Estimated by a model fitted to DFT

1. monoclinic HfO2 in P21/c, K on Hf's site next to interstitial O: surrogate HSE06 hybrid DFT E_bind (positive if bound) for K_Hf′ + O_i^× -> (K_Hf–O_i)′ 1.57 eV